Q: What does ML-DFT (r2SCAN) give for KHoBeF6 (R-3) (remark: 4f levels left out)?
A: The predicted band gap is 7.7 eV.